Surrogate-model predictions for materials that may not exist.

Within ML-HSE06 + spin-orbit coupling, the junction between Al₀.₁₈₇₅Ga₀.₈₁₂₅As and In₀.₁₈₇₅Ga₀.₈₁₂₅As₀.₁₈₇₅Sb₀.₈₁₂₅, (001) orientation, at the in-plane lattice constant of GaSb (remark: this method failed a lab check) is found to have an electron barrier from the first layer into the second of 0.32 eV.

Within ML-DFT-HSE06, Mg₄Cd₃Sb₂O₁₂ in #15 is found to have an estimated band gap of 3.31 eV.